Predictions of a model fitted to DFT for known or invented materials (not simulated directly)

When Ag2Cd3F8 in C2/m is calculated with ML-r2SCAN+rVV10, the mh* is 8.0 m0.
We ran ML-r2SCAN+U on CdGaCrO4 in P-1 and found that its mh* is 5.0 m0.
We ran ML-r2SCAN+rVV10 on CsRb2CdBr5 in I4/mcm and found that its mh* is 3.4 m0.
When C10H16N10OS2 in P-1 is calculated with ML-r²SCAN, the mh* is 10.6 m0.
When Ca3Mg2Zn3O8 in I-42m is calculated with ML-r2SCAN, averaged at 300 K, over all directions, the avg. mh* is 2.32 m0.
We ran ML-r2SCAN+rVV10 on SrYAgSe3 in Cmcm and found that its mh* is 0.75 m0.
When LiTeF5 in Cc is calculated with ML-r²SCAN, the mh* is 7.5 m0.
We ran ML-r²SCAN on Gd4W4SiO20 in I41/a and found that its mh* is 8.9 m0.
We ran ML-r2SCAN+rVV10 on Ra3P2S8 in P-3m1 and found that its mh* is 0.97 m0.
When La3BiS3 in P422 is calculated with ML-r2SCAN+rVV10, the mh* is 0.59 m0.
We ran ML-r2SCAN+U on Tl3V2CrSnF13 in P-3m1 and found that its mh* is 29.4 m0.
We ran ML-r²SCAN on CsPuBiO6 in Imma and found that its mh* is 6.4 m0.
When Rb2AgBrF8 in Immm is calculated with ML-r²SCAN, the mh* is 8.2 m0.
We ran ML-r2SCAN+rVV10 on NaLiThBr6 in Pmm2 and found that its mh* is 2.86 m0.
When NaBi3Se5 in C2/m is calculated with ML-r2SCAN+rVV10, the mh* is 0.65 m0.
We ran ML-r²SCAN on Cu16In7VO32 in C2 and found that its mh* is 8.2 m0.
We ran ML-r²SCAN on MgCd2As2 in I41/acd and found that its mh* is 0.55 m0.
We ran ML-r²SCAN on RbK3(NO3)4 in R32 and found that its mh* is 22.3 m0.
When C9H7NS2 in P21/c is calculated with ML-r2SCAN+rVV10, the mh* is 6.1 m0.
When Tl2MgMnO6 in R3 is calculated with ML-r2SCAN+U, averaged at 300 K, the avg. mh* is 3.9 m0.
We ran ML-r²SCAN on Zn2AlCo3Se8 in R-3m and found that its mh* is 1.83 m0.
We ran ML-r2SCAN+U on Ba7CuRu16O48 in Cm and found that its mh* is 9.7 m0.
When In3SbSe6 in P21/m is calculated with ML-r2SCAN+rVV10, the mh* is 1.15 m0.
When NaLaTa2O7 in I-4m2 is calculated with ML-r²SCAN, the mh* is 2.99 m0.